According to an ML model of a dielectric-dependent hybrid + SOC, the interface of LaGaO3 with PbZrxGe1−xO3 (x = 0.5), strained to CaZr0.5Ge0.5O3 (001) (remark: this method failed a lab check) has a conduction band offset Ec(PbZr0.5Ge0.5O3) − Ec(LaGaO3) of -1.64 eV.